Zn2Ag3Mg3As (space group P-62m)
functional: ML-r2SCAN
unscreened Drude plasma energy: 5.05 eV

SrSc5Sb6 (space group Cmmm)
functional: ML-r2SCAN
unscreened Drude plasma energy: 2.76 eV

Sn2PtNi (space group Pnnm)
functional: ML-r2SCAN
unscreened Drude plasma energy: 6.02 eV

Mg2ZnAs (space group Amm2)
functional: ML-r2SCAN
unscreened Drude plasma energy: 4.38 eV

SnPdSm (space group Pnma)
functional: ML-r2SCAN
unscreened Drude plasma energy: 3.51 eV

Sn4NiY (space group Cmcm)
functional: ML-r2SCAN
unscreened Drude plasma energy: 4.23 eV

Ag2SnBa4 (space group R-3m)
functional: ML-r2SCAN
unscreened Drude plasma energy: 1.81 eV

BiAl5Hf6 (space group Immm)
functional: ML-r2SCAN
unscreened Drude plasma energy: 4.04 eV

CoPdAu3 (space group P-6m2)
functional: ML-r2SCAN
unscreened Drude plasma energy: 5.71 eV

La9Y2Sc (space group P4/mmm)
functional: ML-r2SCAN
unscreened Drude plasma energy: 3.05 eV

LaHfBeGa4Co2 (space group P21/m)
functional: ML-r2SCAN
unscreened Drude plasma energy: 2.79 eV

Cu4CaP2 (space group R-3m)
functional: ML-r2SCAN
unscreened Drude plasma energy: 3.15 eV

Ga2Al3LuSiGe2S3 (space group P4/nmm)
functional: ML-r2SCAN
unscreened Drude plasma energy: 3.17 eV

Ir14Ag3Ga7InLa3 (space group P4/mmm)
functional: ML-r2SCAN
unscreened Drude plasma energy: 3.76 eV

Zn3MoPa4 (space group P4/mmm)
functional: ML-r2SCAN
unscreened Drude plasma energy: 3.45 eV

Pd2AgCu4Zn (space group Imm2)
functional: ML-r2SCAN
unscreened Drude plasma energy: 6.65 eV

AuLa3 (space group P4/mmm)
functional: ML-r2SCAN
unscreened Drude plasma energy: 4.08 eV

HfMgSc14 (space group P2_1/m)
functional: ML-r2SCAN
unscreened Drude plasma energy: 1.47 eV

NiCoLa2 (space group R3m)
functional: ML-r2SCAN
unscreened Drude plasma energy: 2.70 eV

Mn5VPd4 (space group P4/mmm)
functional: ML-r2SCAN
unscreened Drude plasma energy: 3.95 eV

SnSr3Ge3 (space group Cmcm)
functional: ML-r2SCAN
unscreened Drude plasma energy: 2.29 eV

Mg3Fe2TcP9Rh6 (space group Amm2)
functional: ML-r2SCAN
unscreened Drude plasma energy: 2.05 eV

Lu2Co (space group C2/m)
functional: ML-r2SCAN
unscreened Drude plasma energy: 2.17 eV

SnLaF (space group Pmm2)
functional: ML-r2SCAN
unscreened Drude plasma energy: 2.78 eV